Estimated by a model fitted to DFT

crystal; theory; remark; work of separation [J/m²]
Nb3Ge (111)/BaGeF6 (11-20) junction; estimated r²SCAN+rVV10; this method failed a lab check: work of separation; 0.84
Ni (111)/YTaO4 (010) stack; estimated r²SCAN+rVV10; this method failed a lab check: a work of adhesion's change between two substrates; 1.04
Y2C (0001)/AuSn (10-11) junction; estimated r²SCAN+rVV10; -; 2.71
V3Sb (110)/CsPbCl3 (110) junction; estimated r²SCAN+rVV10; this method failed a lab check: work of separation; 1.67
C2/m As2Te3(001) on P-3m1 Ge2As2Te5(0001); estimated r²SCAN+rVV10; -; 0.3
Nb (110)/Cr3Si (110) junction; estimated r²SCAN+rVV10; -; 5.33
Hf3Ge2 (100)/t-ZrO2 (100) junction; estimated r²SCAN+rVV10; this method failed a lab check: work of separation; 2
InGaAs2 (112) [zincblende (110)]/LiH (100) junction; estimated r²SCAN+rVV10; -; 0.45